Surrogate-model predictions

Compound, Functional, Remark, W_sep [J/m2]
TbMg(110) with a Mo(100) overlayer, ML-estimated r²SCAN+rVV10, -, 3
GaS(0001) with a Ti5Si3(0001) overlayer, ML-estimated r²SCAN+rVV10, this method failed a lab check: work of separation, 1
YAlO3(001) with a K(110) overlayer, ML-estimated r²SCAN+rVV10, this method failed a lab check: work of separation, 0.5
P-3m1 Ta2C(01-11) on R-3c Zr3O(10-11), ML-estimated r²SCAN+rVV10, -, 3.2